Q: What does ML-r2SCAN+rVV10 give for Cmcm CaAg(001) on I41/amd TiO2(112) (remark: this method failed a lab check)?
A: The ideal work of separation (W$_{sep}$) is 1.55 J m⁻².